Estimates, from a fitted model

For each compound: ML-estimated elastic stiffness c_13 [GPa]; ML-estimated volume per atom [Å³]
FeGe3N5: 117 11.7
Eu4BiB5O13: 62 12.6
LiFeF4 (I41/a): 46.4 11.0
Ca(HS)2: 8.8 18.4
Y0.34Ga0.66N: 110 13.0
Tl3Ga3Te6PdSe2: 16.4 30
InAlO3: 138 10.7
Li3C9N13: 18.7 11.2
Sr0.98Mn0.02O2H2: 10.3 11.6
RbMo3: 29.7 24
Mn2Fe: 48.3 12.1
Fe0.97Mg0.03PtO3: 160 10.7
Si0.05Ge0.95Te (P6_3/mmc): 24.1 27
SrICl: 20.9 32
ScAgS2 (I-42d): 58 19.9
NdV2Ag2BrO7: 57 15.1
Sn0.15Si2.85N4 (P63/m): 121 10.9
F2: 2.73 15.2
TcLiO4: 24.0 13.3
ZrZn2C2O8: 82 10.8
Mg0.9Mn0.1H2O2: 12.2 8.2
Mn0.784Ca0.196Mg0.01Sr0.01CO3 (R-3c): 69 10.9
YCo2SiB2: 100 11.9
Rb3Cr2Sn2I9Br8: 6.8 37